Task: estimate the ML-HSE06 result for YHfCdFeO6 (Pc).
Answer: estimated band gap 3.8 eV